# Estimates from a network trained on simulations for real and hypothetical materials

[ML-r2SCAN+rVV10] Cs2PdI2F2 (space group Pmm2): predicted minimum direct band gap with spin-orbit coupling = 1.3 eV
[ML-hybrid DFT (HSE06)] NaCa2AmO6 (space group Fm-3m, cubic): predicted minimum direct band gap with spin-orbit coupling = 3.2 eV
[ML-r2SCAN+rVV10] Ca5Bi2Te4Se4 (space group I4/m, tetragonal): predicted minimum direct band gap with spin-orbit coupling = 0.9 eV
[ML-DFT (r2SCAN)] CaV2Zn3F15 (space group R3m, rhombohedral): predicted minimum direct band gap with spin-orbit coupling = 0.9 eV
[ML-hybrid DFT (HSE06)] Rb3Ac(AsO4)2 (space group P-3m1, trigonal): predicted minimum direct band gap with spin-orbit coupling = 5.6 eV
[ML-r2SCAN+rVV10] K2PrSbS4 (space group P-1, triclinic) (remark: 4f levels left out): predicted minimum direct band gap with spin-orbit coupling = 2.2 eV
[ML-hybrid DFT (HSE06)] Sn2CdI6 (space group P-31m, trigonal): predicted minimum direct band gap with spin-orbit coupling = 2.4 eV
[ML-DFT (r2SCAN)] Ba2YPaO6 (space group C2/m): predicted minimum direct band gap with spin-orbit coupling = 3.6 eV
[ML-hybrid DFT (HSE06)] Rb4HgAuBi2 (space group C2/m, monoclinic): predicted minimum direct band gap with spin-orbit coupling = 1.1 eV
[ML-hybrid DFT (HSE06)] KHg2Br5 (space group Pc): predicted minimum direct band gap with spin-orbit coupling = 3.0 eV
[ML-hybrid DFT (HSE06)] Ag3CrF6 (space group P21/c): predicted minimum direct band gap with spin-orbit coupling = 3.2 eV
[ML-r2SCAN+rVV10] Bi2Se2O7 (space group P4/n): predicted minimum direct band gap with spin-orbit coupling = 3.3 eV
[ML-hybrid DFT (HSE06)] NaWI2 (space group P4/mmm): predicted minimum direct band gap with spin-orbit coupling = 1.3 eV
[ML-hybrid DFT (HSE06)] CH2ON4 (space group P41212, tetragonal): predicted minimum direct band gap with spin-orbit coupling = 6.1 eV
[ML-r2SCAN+rVV10] Rb6CdCl8 (space group P-3, trigonal): predicted minimum direct band gap with spin-orbit coupling = 4.6 eV
[ML-r2SCAN+rVV10] Cs2ScAcS4 (space group P2/m, monoclinic): predicted minimum direct band gap with spin-orbit coupling = 2.3 eV
[ML-r2SCAN+rVV10] Sr2Ca2BiSbO (space group I4mm, tetragonal): predicted minimum direct band gap with spin-orbit coupling = 0.8 eV
[ML-hybrid DFT (HSE06)] YCuF5 (space group P-1, triclinic): predicted minimum direct band gap with spin-orbit coupling = 4.8 eV
[ML-hybrid DFT (HSE06)] BaAuLaSe3 (space group P21/m, monoclinic): predicted minimum direct band gap with spin-orbit coupling = 1.1 eV
[ML-hybrid DFT (HSE06)] Y6NiI10 (space group P-1, triclinic): predicted minimum direct band gap with spin-orbit coupling = 0.9 eV
[ML-r2SCAN+rVV10] C10H8Cl2Se2S2Fe (space group P-1, triclinic): predicted minimum direct band gap with spin-orbit coupling = 1.6 eV
[ML-r2SCAN+rVV10] Ag2As6IrSe3S9 (space group I-42m, tetragonal): predicted minimum direct band gap with spin-orbit coupling = 0.5 eV
[ML-r2SCAN+rVV10] zinc diiodide (ZnI2) (space group P42/nmc, tetragonal): predicted minimum direct band gap with spin-orbit coupling = 2.5 eV
[ML-hybrid DFT (HSE06)] Na2TlPuO6 (space group Fm-3m, cubic): predicted minimum direct band gap with spin-orbit coupling = 2.2 eV
[ML-hybrid DFT (HSE06)] TlNdAg2O3 (space group Pc, monoclinic) (remark: 4f levels left out): predicted minimum direct band gap with spin-orbit coupling = 2.8 eV
[ML-GW (G0W0@r2SCAN)] LiCd2ReO6 (space group Fm-3m, cubic): predicted minimum direct band gap with spin-orbit coupling = 3.1 eV
[ML-hybrid DFT (HSE06)] KInSnBr6 (space group P312, trigonal): predicted minimum direct band gap with spin-orbit coupling = 3.0 eV
[ML-DFT (r2SCAN)] RaBa5O6 (space group C2/m): predicted minimum direct band gap with spin-orbit coupling = 2.4 eV
[ML-GW (G0W0@r2SCAN)] RuSeS (space group P63mc, hexagonal): predicted minimum direct band gap with spin-orbit coupling = 1.2 eV
[ML-DFT (r2SCAN)] NaAlCr4Te8 (space group F-43m, cubic): predicted minimum direct band gap with spin-orbit coupling = 0.5 eV
[ML-hybrid DFT (HSE06)] Ba4PbSe5 (space group I4/m): predicted minimum direct band gap with spin-orbit coupling = 2.6 eV
[ML-DFT (r2SCAN)] GaHfAsO6 (space group P-31c): predicted minimum direct band gap with spin-orbit coupling = 3.4 eV